InGaO2 (R-3m); ML-r²SCAN; visible transmittance T_vis at a film thickness of 10 nm 42.1 %